{"formula": "ordered Sn0.875Si0.125O2", "sg": "Immm", "case": "V_O, in the growth that favours it most", "xc": "ML-r2SCAN with HSE06 band edges", "remark": "further charges may be stable", "ΔE_f(q = +2) with the Fermi energy at the VBM [eV]": -3.4}